Output of a DFT surrogate.

ML-DFT-HSE06 run on K₃Be₁₉Cr₃O₂₈ (potassium beryllium chromium oxide) (C2/m) finished: estimated energy band gap = 1.44 eV
ML-r2SCAN+rVV10 run on single-layer WSSe (Se side down) contacted by ZrSiS finished: energy per unit area to separate the interface into unrelaxed slabs = 0.30 J/m²
ML-DFT-r2SCAN run on a-SiO₂/a-HfO₂ heterostructure with a ternary oxide interlayer of 50 cation% Y and 50 cation% Sc (remark: a learned potential made the glass; this method failed a lab check; the HfO2 is largely crystalline) finished: threshold voltage shift = -0.266 V
ML-DFT-HSE06 run on Ti₆Zr₂EuSr₇O₂₄ (R3m) finished: estimated energy band gap = 0.93 eV
ML-DFT-HSE06 run on GaNaGeSe₄ (P-1) finished: estimated energy band gap = 2.54 eV
ML-r2SCAN with HSE06's shift run on amorphous tantalum zinc barium hafnium oxide (Ta₀.₈₁Zn₀.₁Ba₀.₀₆Hf₀.₀₃O₂.₂₄₅) (remark: a learned potential made the glass; this method failed a lab check) finished: estimated Tauc band gap = 4.70 eV
ML-r2SCAN+rVV10 with HSE06 band edges run on Ru (0001) deposited on CaWO₄ (112) (scheelite type) finished: n-SBH = 1.45 eV
ML-r2SCAN+rVV10 run on single-layer α-In₂Se₃ (octahedral In down) contacted by HfN (100) finished: energy per unit area to separate the interface into unrelaxed slabs = 2.49 J/m²